Values estimated by a neural network for real and hypothetical materials (not first-principles results)

Within ML-r2SCAN+rVV10, Cs3 Cu1 F2 S2 (space group No. 63) is found to have a density of 4.3 g/cm³.